Estimated by a model fitted to DFT

A Re–Mg defect pair (Re_Hf–Mg_Hf) in m-hafnium oxide was studied in ML-hybrid DFT (HSE06), where its binding energy (positive if they attract) (Fermi level at the conduction band's bottom) equals -0.89 eV.

Within ML-estimated hybrid DFT (HSE06), W on Zr's site next to interstitial Be in monoclinic ZrO2 in P21/c is found to have a binding energy (positive if they attract) (Fermi level at the conduction band's bottom) of 0.73 eV.

A Na–Zn defect pair (Na_i–Zn_Al) in sapphire (alumina) was studied in surrogate hybrid DFT (HSE06), where its binding energy (positive if they attract) (Zn_Al(-1) + Na_i(+1) → Zn_Al–Na_i(0)) equals 0.71 eV.